Estimates, from a fitted model

Columns: ML-estimated band gap [electron volts]; ML-estimated volume per atom [Å³]; ML-estimated formation enthalpy [eV/atom]
Ta9Bi2SbP2O33: 3.6, 13.12, -2.66
Hg$_{0.07}$Mn$_{0.93}$S (mercury manganese sulfide): 2.5, 19.45, -0.95
Ba2MgIO6: 3.3, 13.54, -2.34
AuCr$_{2}$BaBr$_{7}$O$_{17}$: 1.9, 18.16, -0.73
AgCdZnPrSe$_{4}$: 1.5, 25.0, -1.04
K$_{0.9}$Li$_{0.1}$FeO$_{2}$ (potassium lithium iron oxide): 2.7, 15.26, -1.81
CdS0.9O0.1: 2.2, 24.0, -0.79
Ba$_{5.95}$Sr$_{0.05}$Al$_{4}$B$_{14}$O$_{33}$: 4.4, 12.38, -3.02
Ga$_{0.92}$Al$_{0.08}$As (gallium aluminum arsenide): 1.5, 22.6, -0.43
BaTi$_{2}$P$_{2}$O$_{10}$: 3.3, 13.05, -3.05
KGdC$_{1.99}$Se$_{0.01}$O$_{6}$: 5.8, 13.00, -2.38
Rb0.5Cs1.5P2S6: 2.9, 29.3, -0.86
O$_{6}$AlSr$_{3.6}$Ba$_{0.4}$: 5.3, 15.16, -3.20
Bi$_{0.9}$Cr$_{0.1}$PO$_{4}$: 3.1, 13.52, -2.11
Gd$_{2}$Se$_{4}$Zn: 2.0, 26.3, -1.73
Rb$_{2}$SnAu$_{2}$S$_{4}$ (P$\bar{1}$, No. 2): 2.8, 28.3, -0.75
In$_{0.7}$Ga$_{1.3}$HgSe$_{4}$ (indium gallium mercury selenide): 1.8, 26.2, -0.59
Ni$_{6}$Nb$_{4}$HoAsO$_{20}$: 2.9, 11.04, -2.23
Ag$_{6}$As$_{2}$W$_{3}$O$_{17}$: 2.8, 13.46, -1.38
Mg$_{2}$Ge$_{0.07}$Si$_{0.93}$: 0.8, 21.4, -0.23
LiBiS$_{1.5}$Se$_{0.5}$ (Fm$\bar{3}$m, No. 225): 0.54, 22.2, -0.77
Sn2SbS1.88Se0.12I3: 1.6, 32.9, -0.40
SbTeBr: 1.4, 31.8, -0.33
Ba$_{2}$Al$_{2}$S$_{5}$ (barium aluminum sulfide): 4.1, 25.8, -1.95
Dy$_{2}$ScVO$_{7}$ (dysprosium scandium vanadium oxide) (Fd$\bar{3}$m, No. 227): 2.7, 12.21, -3.51
Ba$_{2}$SrWO$_{6}$ (barium strontium tungsten oxide): 3.6, 15.76, -2.97
Ta$_{0.96}$K$_{0.04}$Cu$_{3}$Se$_{4}$ (tantalum potassium copper selenide) (P$\bar{4}$3m, No. 215): 2.4, 22.4, -0.57
Li$_{7}$Ta$_{0.75}$P$_{2.25}$S$_{11}$ (P$\bar{1}$, No. 2): 3.0, 19.55, -1.10
Fe$_{1.34}$Zn$_{0.66}$O (iron zinc oxide): 1.3, 11.13, -1.00
Ag2GePbO4: 2.2, 15.28, -1.06
Na$_{3}$MgB$_{5}$O$_{10}$: 4.5, 10.82, -2.62
K4P1.56B1.44: 2.1, 30.5, -0.39